Exercise 4. Use the fact that the ML-estimated transverse sound velocity of Fe<sub>2</sub>SiH<sub>2</sub>O<sub>5</sub> (Imm2) is 3.1 km·s⁻¹.